compound, theory, remark, electron Schottky barrier [eV]
P63/mmc La(0001) on I-42m Cu2ZnGeS4(001), ML-r2SCAN+rVV10 with HSE06 band edges, this method failed a lab check, 0.84
bcc Nb(100)/cubic NbRuSb(110) interface, ML-r2SCAN+rVV10 with HSE06 band edges, this method failed a lab check, 0.43